Task: estimate the ML-r2SCAN+U and HSE06 result for NiTi(PO4)2 in R3.
Answer: ε$_{inf}$ 3.40

Task: estimate the ML-r2SCAN and HSE06 result for CaCu$_{3}$B$_{2}$Sb$_{2}$O$_{12}$ in Pn$\bar{3}$.
Answer: ε$_{inf}$ 3.91